ML-r2SCAN gives C15H17N3O4 (space group P-1) (remark: without LO-TO splitting) an ω_max(Γ) of 3240 cm⁻¹.

ML-r2SCANh predicts that CsK4MgGaO5 (space group Pbca) (remark: without LO-TO splitting) has an ω_max(Γ) of 675 cm⁻¹.

ML-r2SCAN predicts that RbBaBi (space group P-62m) (remark: without LO-TO splitting) has an ω_max(Γ) of 109 cm⁻¹.

ML-r2SCAN predicts that RbTl7H8C8O16 (space group C2) (remark: without LO-TO splitting) has an ω_max(Γ) of 3186 cm⁻¹.

ML-r2SCAN predicts that CaTi2O5 (space group Pbam) (remark: without LO-TO splitting) has an ω_max(Γ) of 845 cm⁻¹.

ML-r2SCAN gives CuAl2InTi2S8 (space group Cmm2) (remark: without LO-TO splitting) an ω_max(Γ) of 457 cm⁻¹.

ML-r2SCAN gives KInS2 (space group R-3m) (remark: without LO-TO splitting) an ω_max(Γ) of 286 cm⁻¹.

ML-r2SCAN+U predicts that BaMnWO6 (space group P-1) (remark: without LO-TO splitting) has an ω_max(Γ) of 822 cm⁻¹.

ML-r2SCAN predicts that K4Ce2Sc4Nb2Zn2Se17 (space group I222) (remark: without LO-TO splitting) has an ω_max(Γ) of 298 cm⁻¹.

ML-r2SCAN predicts that Rb2CdSnO4 (space group R3c) (remark: without LO-TO splitting) has an ω_max(Γ) of 704 cm⁻¹.

ML-r2SCAN gives ZnTeF6 (space group R-3) (remark: without LO-TO splitting) an ω_max(Γ) of 538 cm⁻¹.

ML-r2SCAN gives Al7As10 (space group R32) (remark: without LO-TO splitting) an ω_max(Γ) of 383 cm⁻¹.